Estimates, from a fitted model

Each compound, then its ML-estimated highest phonon frequency [cm-1]
InAs0.19Sb0.81 | 210
Li2N2 | 1300
CdAg2SnO4 | 640
CaSn2 | 190
NaErGeS0.4O3.6 | 810
Rb2Ge2S5 | 460
In0.08Ga0.92Sb | 230
CsMgCO3F (space group P-6m2, #187) | 1500
CaO3H5Cl | 3500
STi0.82V0.18 | 380
Mg0.08Co0.92SO4 (space group Pnma, #62) | 1300
CdAg2GeO4 | 750
CdCo2GeS4 | 390
CoCu2WO6 (space group P2_1/c, #14) | 830
Sr2ErGaO5 | 720
Lu3PbC | 410
ErAl4Pt4 | 370
Cs2NaMn(SiC)6 | 980
Cs2Pt0.94Ni0.06C2 | 1900
Sr2Fe0.2Cu0.8Te0.91O6 | 740
BHNCl | 3500
Y3AuC (space group Pm-3m) | 330
Ti3Fe4O12 | 740
Li6Nd4O15Si3 | 890
Y3HoB4O12 (space group R32, #155) | 1300
BaV2Ca3(HO5)2 | 1700
Mn3.28Ge0.72 | 280
Na3AlSb2 | 320
LiTiTeN | 700
Rb2H3C5S2N4 | 3200
Nd3GeBr2N3O19 | 1300
ScBr3 (space group R-3, #148) | 280